Estimates, from a fitted model

The ML-estimated energy gap of MnCsCO3F is 5.5 eV at ambient temperature. The ML-estimated melting point of ZrPb is 2200 K at ambient temperature.